Properties predicted by machine learning for materials that may not exist (not first-principles results).

When Co2GaRu (space group Fm-3m) is calculated with ML-r2SCAN meta-GGA, the colour CIELAB (L*) is 83.8.
We ran ML-r2SCAN meta-GGA on AgF8GaSr2 (space group Cmmm) and found that its strongest infrared line is 376 cm-1.
We ran ML-r2SCAN meta-GGA on CrIrNiRh (space group Pmmm) and found that its Poisson ratio is 0.246.
When cubic GaN(111)A covered by orthorhombic V2C(010), lattice match 2 is calculated with ML-r2SCAN+rVV10, the interface dipole is -1.66 eV.
When BaCoNi (space group Pbca) is calculated with ML-r2SCAN meta-GGA, the resistivity times mean free path along best axis is 24.2 ×10⁻¹⁶ Ω m².
When HgBeF3 (space group P-1) is calculated with ML-r2SCAN+rVV10 shifted to the HSE06 gap, the onset of direct absorption at 1 per μm is 3.58 eV.
We ran ML-HSE06 hybrid DFT on the (103) surface of BaO6SrTi2 (space group P4/mmm) (from the bulk band edges) and found that its electron affinity is 3.52 eV.
We ran ML-r2SCAN+U on Ag2NiCl4 (space group Cmmm) and found that its hole mass (along c) is 1.26 m_e.